However they are worded, all statements below give machine-learned estimates of the named method's results, not calculations or measurements. Some random noise has been added.

For reference, the ML-r2SCAN segregation energy for N at an interstitial site placed at the amorphous Si0.7Ge0.3O2-on-Si(001) interface (remark: an idealized interface; a learned potential made the glass) is -3.7 eV.
If ML-HSE06 is used for silicon containing interstitial Co attached to a vacancy decorated with four P on adjacent substitutional sites (remark: all defects neutral), the resulting interstitial trapping energy is 2.97 eV.
For reference, the ML-HSE06 pair binding energy (energy of the isolated neutral defects minus that of the neutral pair) for one Mg atom in place of a host Cu atom directly beside the Te-on-O substitution in cuprite Cu2O is about 0.0 eV.
In the case of one H atom in an interstitial position directly beside Mn at an interstitial site in Si, the complex binding energy (sum of the two neutral formation energies minus that of the neutral pair) from ML-HSE06 is 1.88 eV.
Result for a single Pt atom replacing Ge and substitutional Cd side by side in germanium, ML-HSE06 level, neutral-pair binding energy: 0.4 eV.
With exchange and correlation described by ML-r2SCAN+rVV10, the film-substrate work of separation (including relaxation, with the impurity remaining on the surface where it is more stable) for Ru(0001) bonded to LaAlO3(10-10) (rhombohedral perovskite structure) with N impurities at 7.1e14 cm⁻² in between (remark: this method failed a lab check: a work of adhesion's change between two substrates) is 1.2 J/m2.
